compound	symmetry	case	method	remark	result
BaCo2N2 (barium cobalt nitride)	I4/mmm	neutral vacancy on the cobalt sublattice (V_Co), Co-rich	ML-r2SCAN meta-GGA	-	formation energy E_f 1.0 eV
La3H6C3SO5	P21/c	-	ML-r²SCAN and r²SCAN+rVV10	-	optical permittivity ε_opt 3.9
HfSn3O8	Immm	N on O's site	ML-HSE06 hybrid DFT	further charges may be stable	(0/1-) defect level above the top of the valence band 2.4 eV
SrBr2·H2O	Pnma	-	ML-HSE06 hybrid DFT	-	predicted band-gap energy 5.7 eV
Mn2Si3Sn6Sb2O20	Pnma	interstitial tin diffusion, ion charge: 2, path: the easiest	ML-HSE06 on a learned potential's paths	-	E_mig 0.8 eV
Si24Ge4Se72 glass	-	-	ML-r²SCAN+D3	a learned potential made the glass	E_form -0.3 eV per atom
Li2La2O2TeSe	P4mm	-	ML-r2SCAN meta-GGA	-	hole mass 0.7 m0
cubic Nb3Al2C(110) covered by delafossite PtCoO2(0001)	-	-	ML-r²SCAN+rVV10	this method failed a lab check	work of separation (WoS) 6.4 J/m²
La3Ag4PO9	Pnma	-	ML-r2SCAN meta-GGA	-	optical dielectric constant calculated with r2SCAN 4.8
Ir(111)/tugarinovite-type MoO2(−101) interface	-	-	ML-r²SCAN+rVV10	this method failed a lab check	interfacial cleavage energy 1.6 J/m²
junction between AgNbO3 and LaScO3 on a (001) Ba0.5Ca0.5TiO3 substrate	-	-	an ML model of a dielectric-dependent hybrid+SOC	this method failed a lab check	VBO (AgNbO3 relative to LaScO3) 0.8 eV
Ag53H47 glass (2.072 g/cc)	-	-	ML-r2SCAN meta-GGA	a learned potential made the glass	static relative permittivity 15
bilayer LaS3	-	-	ML-r²SCAN+rVV10	this method failed a lab check	reversible work of separation per unit interface area 0.30 J/m²
NaLiLaGaH16N8	P-1	-	ML-r²SCAN+rVV10	-	shear elastic modulus 8 GPa
BeNbZn4Si4Ni8	P4/mmm	-	ML-r2SCAN meta-GGA	-	predicted band-gap energy 0.0 eV
Bi4PtTe3 (bismuth platinum telluride)	R3m	(11-20) facet	ML-RPBE	-	ΔE_S (RPBE) -0.2 eV
amorphous Si45Co30Zr25 oxide	-	-	ML-r²SCAN+rVV10	a learned potential made the glass	E 80 GPa
P63/mcm Sc5Si3(10-10) on Fm-3m KBr(100), fit 2	-	-	ML-r²SCAN+rVV10 with HSE06 band edges	this method failed a lab check	Schottky barrier to the conduction band 0.5 eV
intermetallic Th2Pd	I4/mcm	-	ML-r2SCAN meta-GGA	-	B0 86 GPa
MoAl2	Fddd	(311) surface	ML-r2SCAN meta-GGA	-	workfunction 4.4 eV
junction between InN and ZnS0.25Se0.25Te0.5 on a (001) GaAs substrate	-	-	ML-HSE06+SOC	this method failed a lab check	CBO (ZnS0.25Se0.25Te0.5 relative to InN) 1.4 eV
NiIrTe6	R-3	(01-12) surface	ML-r2SCAN meta-GGA	-	E_surf 0.3 J/m²
V16Se15S (010) surface	P-1	-	ML-r2SCAN meta-GGA	-	ionization energy 4.8 eV
Zr3C2Te	P2/m	-	ML-r2SCAN meta-GGA	-	shear elastic modulus 103 GPa